Properties predicted by machine learning (not calculations).

At the ML-r2SCAN+rVV10 level, Ga(SeO4)F [C2/c] shows an electron effective mass of 0.5 electron masses.